According to ML-HSE06, V_Ge in SnRb2CsGe2 (space group #145) (remark: further charges may be stable) has a (+/0) level relative to the valence band maximum of 0.45 eV.

At the ML-HSE06 level, the SnZnBeGeAs4(211) surface (space group #122) (from the bulk band edges) shows an ionization potential of 5.13 eV.

At the ML-r²SCAN level, Ni4Ga11V9Zr9 (space group #156) shows a predicted energy gap of 0.00 eV.

At the ML-r2SCAN+rVV10 level, the Pt3Sn (111)/BaF2 (111) interface (remark: this method failed a lab check) shows an ideal work of separation of 0.53 J m⁻².

According to ML-r²SCAN, TaFe2Pb2Ba2O8Cl (space group #123) has a hole effective mass of 2.84 m_0.

At the ML-r²SCAN level, RuB2 on AlP(110) shows an interface energy of 1.49 J m⁻².

At the ML-r²SCAN level, amorphous Al–Ta–O (18.2 at.% Al, 15.5 at.% Ta and 66.2 at.% O) (remark: a learned potential made the glass) shows a formation energy per atom (ΔE_f) of -3.03 eV atom⁻¹.

According to ML-r2SCAN+rVV10, Rb5OBrI2 (space group Immm) has a predicted energy gap of 1.23 eV.